## single-layer Bi2Se3/Au (110)
ML-r2SCAN+rVV10 results
unrelaxed work of separation: 0.82 J/m²

## single-layer WS2/Zr (10-10)
ML-r2SCAN+rVV10 results
unrelaxed work of separation: 2.11 J/m²

## monolayer ZrSe3 on Ti(0001)
ML-r2SCAN+rVV10 results
unrelaxed work of separation: 4.99 J/m²

## single-layer WSSe (Se side down)/Al (111)
ML-r2SCAN+rVV10 results
unrelaxed work of separation: 0.38 J/m²

## single-layer GaTe/Bi (01-12)
ML-r2SCAN+rVV10 results
unrelaxed work of separation: 0.28 J/m²

## single-layer ZrSe2/TaN (100)
ML-r2SCAN+rVV10 results
unrelaxed work of separation: 1.69 J/m²

## monolayer MoSe2 on Ag(100)
ML-r2SCAN+rVV10 results
unrelaxed work of separation: 0.75 J/m²

## single-layer ZrSe2/Ir (111)
ML-r2SCAN+rVV10 results
unrelaxed work of separation: 1.40 J/m²

## monolayer PtS2 on Fe(100)
ML-r2SCAN+rVV10 results
unrelaxed work of separation: 3.29 J/m²

## single-layer PtTe2/Rh (100)
ML-r2SCAN+rVV10 results
unrelaxed work of separation: 2.18 J/m²

## single-layer WSSe (S side down)/PdTe2
ML-r2SCAN+rVV10 results
unrelaxed work of separation: 0.28 J/m²

## single-layer MoSSe (Se side down)/IrTe2
ML-r2SCAN+rVV10 results
unrelaxed work of separation: 0.32 J/m²

## monolayer ZrS3 on ZrSiTe
ML-r2SCAN+rVV10 results
unrelaxed work of separation: 0.28 J/m²

## single-layer GaTe/Rh (100)
ML-r2SCAN+rVV10 results
unrelaxed work of separation: 1.64 J/m²

## single-layer BiOBr/Pt (110)
ML-r2SCAN+rVV10 results
unrelaxed work of separation: 0.72 J/m²

## single-layer h-BN/TaC (100)
ML-r2SCAN+rVV10 results
unrelaxed work of separation: 0.42 J/m²

## single-layer MoSSe (S side down)/TaN (110)
ML-r2SCAN+rVV10 results
unrelaxed work of separation: 1.85 J/m²

## monolayer WSe2 on Ti(10-10)
ML-r2SCAN+rVV10 results
unrelaxed work of separation: 1.86 J/m²

## single-layer ZrS2/NbC (100)
ML-r2SCAN+rVV10 results
unrelaxed work of separation: 1.06 J/m²

## monolayer BiOI on Sn(100)
ML-r2SCAN+rVV10 results
unrelaxed work of separation: 0.30 J/m²

## single-layer GeSe/Cd (10-10)
ML-r2SCAN+rVV10 results
unrelaxed work of separation: 0.55 J/m²

## single-layer PtTe2/TiSe2
ML-r2SCAN+rVV10 results
unrelaxed work of separation: 0.30 J/m²

## monolayer WS2 on Mg(10-10)
ML-r2SCAN+rVV10 results
unrelaxed work of separation: 0.50 J/m²

## monolayer SnSe on Pt3Sn(111)
ML-r2SCAN+rVV10 results
unrelaxed work of separation: 1.59 J/m²

## monolayer Sb2Te3 on Ru(0001)
ML-r2SCAN+rVV10 results
unrelaxed work of separation: 1.99 J/m²

## single-layer ZrSe3/NbS2
ML-r2SCAN+rVV10 results
unrelaxed work of separation: 0.33 J/m²

## single-layer ZrSe3/Mg (0001)
ML-r2SCAN+rVV10 results
unrelaxed work of separation: 1.63 J/m²

## single-layer ZrNCl/Nb (110)
ML-r2SCAN+rVV10 results
unrelaxed work of separation: 0.78 J/m²

## single-layer WSSe (Se side down)/Au (111)
ML-r2SCAN+rVV10 results
unrelaxed work of separation: 0.60 J/m²

## monolayer ZrSe3 on Cr(100)
ML-r2SCAN+rVV10 results
unrelaxed work of separation: 4.96 J/m²

## monolayer h-BN on Ti3C2Cl2
ML-r2SCAN+rVV10 results
unrelaxed work of separation: 0.26 J/m²

## single-layer MoS2/Ti (10-11)
ML-r2SCAN+rVV10 results
unrelaxed work of separation: 3.86 J/m²